A fitted model's guesses (not simulated directly):

We ran ML-r2SCAN+rVV10 on an ordered Mg0.5Zn0.5Ge2(103) slab (No. 140) and found that its specific surface energy is 0.76 J/m².
We ran ML-HSE06 + spin-orbit coupling on the In0.375Al0.625P0.9375Sb0.0625/Al0.75Ga0.25As0.375Sb0.625 heterojunction on a (001) InP substrate (remark: this method failed a lab check) and found that its valence band offset Ev(In0.375Al0.625P0.9375Sb0.0625) − Ev(Al0.75Ga0.25As0.375Sb0.625) is -0.61 eV.
We ran ML-r2SCAN+rVV10 on MgIn2SeS3 (P41) and found that its shear modulus is 29.8 GPa.
When LaTa2Co5Ni (No. 5) is calculated with ML-r2SCAN meta-GGA, the formation energy from the elements is -0.06 eV atom⁻¹.
We ran ML-r2SCAN meta-GGA on Ag2TlAs2 (P4/nmm) and found that its formation energy from the elements is 0.09 eV atom⁻¹.
We ran ML-DD-r2SCANH with spin-orbit coupling on BeAl2SnAs4 (No. 7) and found that its predicted E_gap is 1.61 eV.
We ran an ML model of a dielectric-dependent hybrid + spin-orbit coupling on LaScO3/PbZr0.5Ti0.5O3 on Ba0.5Pb0.5TiO3(001) (remark: this method failed a lab check) and found that its conduction band offset Ec(PbZr0.5Ti0.5O3) − Ec(LaScO3) is -2.16 eV.
When Sr2ZnP2 (No. 194) is calculated with ML-HSE06 hybrid DFT, the predicted E_gap is 1.15 eV.